Machine-learning estimates, not calculations

formula & method & remark & work of separation [J/m²] \\
\hline
MoP$_{2}$(010) [Cmc2$_{1}$] deposited on CaAl$_{4}$O$_{7}$(110) [C2/c] & ML-predicted r2SCAN+rVV10 & this method failed a lab check: work of separation & 1.16 \\
Pnma SrRuO3(100) on P6/mmm ZrB2(0001) & ML-predicted r2SCAN+rVV10 & - & 4 \\
Rb$_{2}$HgO$_{2}$(001) [I4/mmm] deposited on RbCl(100) [Fm$\bar{3}$m] & ML-predicted r2SCAN+rVV10 & - & 0.19 \\
ZrTe$_{3}$(10$\bar{1}$) [P2$_{1}$/m] deposited on NiAs(10$\bar{1}$1) [P6$_{3}$/mmc] & ML-predicted r2SCAN+rVV10 & - & 1.32 \\